Estimates from a network trained on simulations for possibly hypothetical materials.

Calculations on 1L WSi2N4 on an Os (10-10) electrode with ML-r²SCAN+rVV10 with HSE06 band edges (remark: this method failed a lab check) yield an electron Schottky barrier of 1.12 eV.
With ML-DFT (r2SCAN), we obtain for Bi3N2NbO10Si2Ti (P21, No. 4) (remark: without LO-TO splitting) a highest optical phonon frequency at Γ of 1097 1/cm.
Calculations on the HgCdO2 (100)/SrF2 (111) heterojunction with ML-r²SCAN+rVV10 with HSE06 band edges yield a valence-band edge of HgCdO2 above that of SrF2 of 3.39 eV.
With ML-r²SCAN with HSE06 band edges, we obtain for the AlN (0001)–Ti3Au interface (remark: this method failed a lab check) an electron Schottky barrier of 2.63 eV.
With ML-r²SCAN+rVV10, we obtain for amorphous Bi35.6Al4.1Ti1.7O49.8N8.8 (remark: a learned potential made the glass) a ρ of 7.78 g/cm3.
Calculations on Ba3P4PtSe11Zr (P-1, No. 2) with ML-DFT (r2SCAN) yield a bulk modulus K of 25.3 GPa.
Calculations on the (0001) surface of Tl2Sc4N3 (P-3m1) with ML-BEEF-vdW, on RPBE's structures yield a BEEF-vdW adsorption energy of COOH of -0.04 eV.
Calculations on TaNi6Ge6 (Immm) with ML-DFT (r2SCAN) yield an estimated bandgap of 0.00 eV.
Calculations on amorphous lanthanum-arsenic-selenium-sulfur (22 at.% La, 24 at.% As, 21 at.% Se and 33 at.% S) with ML-r²SCAN+rVV10 (remark: a learned potential made the glass) yield a ρ of 4.77 g/cm3.
With ML-r²SCAN+rVV10 with HSE06 band edges, we obtain for the CaMg2N2 (0001)/MgSb2O6 (001) heterojunction a valence-band edge of CaMg2N2 above that of MgSb2O6 of 1.95 eV.
Calculations on a (0001)-oriented Br2Sr surface (R-3m, No. 166) with ML-r²SCAN+U+rVV10 yield an ionization energy of 7.82 eV.
Calculations on a film of La0.8Ti0.2O1.6 on 1L MoS2 with ML-r²SCAN with hybrid band edges (remark: a learned potential made the glass; this method failed a lab check) yield a conduction band discontinuity (La0.8Ti0.2O1.6 relative to MoS2) of 3.63 eV.
Calculations on bilayer TcCl3 with ML-r²SCAN+rVV10 (remark: this method failed a lab check) yield a work of adhesion (W_ad) of 0.226 J/m².
With ML-DFT (r2SCAN), we obtain for amorphous La27.9Zr9.6Zn2.4O53.5N6.6 (remark: a learned potential made the glass) a static relative permittivity of 26.2.
With ML-r²SCAN+rVV10, we obtain for F-43m InAs(110) on R-3c Al6Ge5(10-11) (remark: this method failed a lab check) an ideal work of separation (W_sep) of 1.33 J/m².
Calculations on CsHfAsS (P21/m) with ML-hybrid DFT (HSE06) yield an optical permittivity ε_opt of 7.61.
With ML-hybrid DFT (HSE06), we obtain for ClO8PPr4 (Pmn21, No. 31) (remark: 4f levels left out) an estimated bandgap of 5.92 eV.
With ML-DFT (r2SCAN), we obtain for IrZnBi (F-43m) an unscreened plasma frequency of 6.08 eV.
With ML-DFT (r2SCAN), we obtain for the (10-10) surface of V2CoC (P63/mmc) a work function of 4.42 eV.
Calculations on a (001)-oriented GeMn2O6 surface (P42/mnm, No. 136) with ML-DFT (r2SCAN) yield an ionization energy of 6.91 eV.
With ML-DFT (r2SCAN), we obtain for the (310) surface of Sc4InP5 (I4/m) a work function of 4.49 eV.
Calculations on Zn solute in hcp Co at 550 K with ML-DFT (r2SCAN) yield a ΔG_seg at grain boundaries of -0.13 eV.
Calculations on amorphous Si56H24B20 at 1.761 g/cm³ with ML-r²SCAN+rVV10 (remark: a learned potential made the glass) yield a Young's modulus (Y) of 63 GPa.
With ML-DFT (r2SCAN), we obtain for a (11-20)-oriented Cs4Li2O surface (R-3m, No. 166) a work function of 1.87 eV.